Estimates for ideal, clean interfaces

We ran surrogate r2SCAN+rVV10 on Nb(110) in contact with MoN(10−11) (remark: this method has passed no lab check, and failed one on pairs that react) and found that its W<sub>sep</sub> is 4.35 J m⁻².

When orthorhombic Ir<sub>3</sub>Si<sub>4</sub>(100) deposited on orthorhombic PtGe(101) is calculated with surrogate r2SCAN+rVV10, the W<sub>sep</sub> is 2.83 J m⁻².

When tetragonal SeO<sub>2</sub>(100) deposited on trigonal ZrS<sub>2</sub>(0001) is calculated with surrogate r2SCAN+rVV10, the W<sub>sep</sub> is 0.19 J m⁻².

We ran surrogate r2SCAN+rVV10 on P63/mmc Ti(0001) on R-3m RbDyO2(10-14) (remark: this method failed a lab check: work of separation) and found that its W<sub>sep</sub> is 1.89 J m⁻².

When cubic Ag(111) deposited on tetragonal Ba<sub>2</sub>ZrO<sub>4</sub>(110) is calculated with surrogate r2SCAN+rVV10 (remark: this method failed a lab check: work of separation), the W<sub>sep</sub> is 0.73 J m⁻².

We ran surrogate r2SCAN+rVV10 on cubic SrTe(100) deposited on orthorhombic P<sub>2</sub>O<sub>5</sub>(100) and found that its W<sub>sep</sub> is 0.39 J m⁻².

When tetragonal PdHg(101) deposited on tetragonal RuO<sub>2</sub>(110) is calculated with surrogate r2SCAN+rVV10, the W<sub>sep</sub> is 1.24 J m⁻².

We ran surrogate r2SCAN+rVV10 on tetragonal Sn(110) deposited on orthorhombic CaAg(001) and found that its W<sub>sep</sub> is 1.71 J m⁻².

When P-3m1 CaMg2Bi2(10-11) on C2/c SnNb2O6(100) is calculated with surrogate r2SCAN+rVV10, the W<sub>sep</sub> is 0.61 J m⁻².

We ran surrogate r2SCAN+rVV10 on rhombohedral PtCoO<sub>2</sub>(0001) deposited on monoclinic MoO<sub>2</sub>(10-1) and found that its W<sub>sep</sub> is 3.63 J m⁻².

We ran surrogate r2SCAN+rVV10 on P63/mmc Mg(0001) on P6/mmm YSi2(11-20) and found that its W<sub>sep</sub> is 1.24 J m⁻².

When cubic TbMg(100) deposited on TiO<sub>2</sub>(112) (I4<sub>1</sub>/amd) is calculated with surrogate r2SCAN+rVV10 (remark: this method failed a lab check: work of separation), the W<sub>sep</sub> is 3.05 J m⁻².

When cubic Nb<sub>3</sub>Te(100) deposited on tetragonal SmSF(001) is calculated with surrogate r2SCAN+rVV10 (remark: this method failed a lab check: work of separation), the W<sub>sep</sub> is 2.05 J m⁻².

When orthorhombic NiSi(001) deposited on cubic NbC(100) is calculated with surrogate r2SCAN+rVV10, the W<sub>sep</sub> is 2.33 J m⁻².

When monoclinic Sr<sub>2</sub>Ru<sub>3</sub>O<sub>10</sub>(10-1) deposited on cubic Rh<sub>2</sub>P(100) is calculated with surrogate r2SCAN+rVV10, the W<sub>sep</sub> is 2.86 J m⁻².

We ran surrogate r2SCAN+rVV10 on TaN(10-10) (P-6m2) deposited on cubic Ac(111) and found that its W<sub>sep</sub> is 2.49 J m⁻².